Rough figures, taken from calculations and perturbed at random

{"formula": "wurtzite GaN", "sg": "P63mc", "case": "Be on Ga's site next to Sc on Ga's site", "xc": "approximate DFT-HSE06", "binding energy (positive if they attract) (Be_Ga(-1) + Sc_Ga(0) → Be_Ga–Sc_Ga(-1)) [eV]": -0.24}
{"formula": "4H-SiC", "sg": "P63mc", "case": "O on C's site next to a vacancy of C", "xc": "approximate DFT-HSE06", "binding energy (positive if they attract) (O_C(0) + v_C(0) → O_C–v_C(0)) [eV]": 2.87}
{"formula": "m-hafnium dioxide", "case": "Si_Hf–N_i complex", "xc": "approximate DFT-HSE06", "remark": "the host may rearrange around Si_Hf–N_i(-3); N_i(-3) can rearrange into a lower defect; the host may rearrange around N_i(-3); N_i can rearrange into a lower defect", "binding energy (positive if they attract) (Si_Hf(0) + N_i(-3) → Si_Hf–N_i(-3)) [eV]": 2.26}
{"formula": "diamond (carbon)", "case": "N_C–C_i complex", "xc": "approximate DFT-HSE06", "binding energy (positive if they attract) (N_C(+1) + C_i(0) → N_C–C_i(+1)) [eV]": 2.56}
{"formula": "wurtzite aluminium nitride", "sg": "P63mc", "case": "Hf_Al–S_N complex", "xc": "approximate DFT-HSE06", "binding energy (positive if they attract) (Hf_Al(0) + S_N(+1) → Hf_Al–S_N(+1)) [eV]": 0.24}
{"formula": "diamond cubic elemental silicon", "case": "As_Si–As_Si complex", "xc": "approximate DFT-HSE06", "binding energy (positive if they attract) (Fermi level at the valence band's top) [eV]": -0.68}
{"formula": "α-Al2O3", "sg": "R-3c", "case": "Ga on Al's site next to a vacancy of Al", "xc": "approximate DFT-HSE06", "remark": "Ga_Al–v_Al can rearrange into a lower defect; v_Al can rearrange into a lower defect", "binding energy (positive if they attract) (Fermi level at mid-gap) [eV]": 0.02}
{"formula": "β-Ga2O3", "sg": "C2/m", "case": "C on O's site next to Ca on Ga's site", "xc": "approximate DFT-HSE06", "binding energy (positive if they attract) (between neutral defects) [eV]": 1.91}
{"formula": "β-trisilicon tetranitride", "case": "V_N–H_i complex", "xc": "approximate DFT-HSE06", "remark": "the host may rearrange around v_N–H_i(0)", "binding energy (positive if they attract) (between neutral defects) [eV]": 3.89}
{"formula": "ZB gallium(III) arsenide", "case": "Cu_Ga–N_As complex", "xc": "approximate DFT-HSE06", "binding energy (positive if they attract) (Cu_Ga(0) + N_As(0) → Cu_Ga–N_As(0)) [eV]": -0.35}
{"formula": "wurtzite zinc(II) oxide", "sg": "P63mc", "case": "N_O–Sn_Zn complex", "xc": "approximate DFT-HSE06", "binding energy (positive if they attract) (N_O(-1) + Sn_Zn(+2) → N_O–Sn_Zn(+1)) [eV]": 1.98}
{"formula": "indium gallium zinc oxide (InGaZnO4)", "sg": "P2/m", "case": "N_O–Si_Ga complex, long-range-ordered alloy", "xc": "approximate DFT-HSE06", "binding energy (positive if they attract) (N_O(0) + Si_Ga(+1) → N_O–Si_Ga(+1)) [eV]": -0.13}
{"formula": "hafnium orthosilicate (HfSiO4)", "sg": "I41/amd", "case": "P_Si–V_O complex", "xc": "approximate DFT-HSE06", "binding energy (positive if they attract) (between neutral defects) [eV]": 2.06}